Machine-learning estimates for known or invented materials.

With ML-r2SCAN, we obtain for Cs5 F2 S4 V1 [Amm2] an ion-clamped dielectric constant (r²SCAN) of 3.14.